Compound	Theory	Result
triclinic HfZrO4 (101) [baddeleyite (-101)]/InGaAs2 (100) [zincblende (110)], lattice match 4	ML-r²SCAN+rVV10 with HSE06 band edges	band offset CBM(HfZrO4) − CBM(InGaAs2) 1.71 eV
GeS (100)/InGaN2 (010) [wurtzite (10-10)]	ML-r²SCAN+rVV10 with HSE06 band edges	band offset CBM(GeS) − CBM(InGaN2) 1.11 eV